Surrogate-model predictions

ML-predicted r2SCAN run on Y3Al5O12 [Ia-3d], Ga migration by the interstitial mechanism, garnet, charge +3 finished: migration barrier = 0.9 eV
ML-predicted r2SCAN run on hexagonal La₂O₃ [P3̄m1, no. 164], interstitial C diffusion, neutral finished: migration barrier = 1.63 eV
estimated r2SCAN run on BeO [P63mc], Ga migration by the interstitial mechanism, wurtzite, charge +3 finished: migration barrier = 1.7 eV
ML-estimated HSE06 run on zinc-blende BAs [F4̄3m, no. 216], interstitial Ge diffusion, neutral finished: migration barrier = 1.34 eV
surrogate r2SCAN run on zinc-blende ZnTe [F4̄3m, no. 216], Zn-vacancy-assisted migration of Zn-site Re, -1 charge state finished: migration barrier = 1.8 eV
ML-estimated r2SCAN run on zinc-blende ZnSe [F4̄3m, no. 216], interstitial In diffusion, +1 charge state finished: migration barrier = 0.92 eV
ML-HSE06 run on YOF [R-3m], N migration by the interstitial mechanism, rhombohedral, charge +3 finished: migration barrier = 1.29 eV
ML-estimated HSE06 run on tetragonal SnO [P4/nmm, no. 129], interstitial Mg diffusion, +2 charge state finished: migration barrier = 0.64 eV